Estimates, from a fitted model

ML-estimated conduction-band effective mass [m_e]
AgHg3Br7: 0.346
NaSn₂P₃O₁₂: 0.61
tantalum tetrabromide (TaBr₄): 1.75
In₀.₉Ga₀.₁As (#216): 0.0242
ordered In₀.₇₅Ga₀.₂₅Sb: 0.0190
Ca₃CeBi₃: 0.83
Cd₁.₄₅In₀.₂₇₅Fe₀.₈₂₅Sn₀.₄₅O₄: 1.71
CsSe0.06O1.81: 1.58
KZnN: 0.172
Ba₆Nb₂Si₃O₁₇: 3.51
Ag₃Cl₂I₃LiRb: 0.345
Pr₆Br₇: 1.19
ITeCl: 0.63
SbTeCl: 0.286
Sr₃Sb₀.₇Bi₁.₃: 0.335
Rb12LaAl2Sb7: 0.295
Pb₀.₈₈Sn₀.₁₂Se: 0.0475
lanthanum sulfide bromide (LaSBr) (#156): 1.41